Estimates, from a fitted model

ML-estimated volume per atom [Å³]:
KLiSe₀.₉₇S₀.₀₃O₄ 15.42
CaTi₄O₉ (calcium titanium oxide) 11.18
Sr₂Zn₂CuP₃ (strontium zinc copper phosphide) 20.7
LiSmF4 12.35
TiSO₄ 12.68
AgYb₀.₉₈Y₀.₀₂Se₂ (silver ytterbium yttrium selenide) (R3m) 23.6
ordered Ba₀.₅Ca₀.₅O 17.48
WO₂F₂ 14.01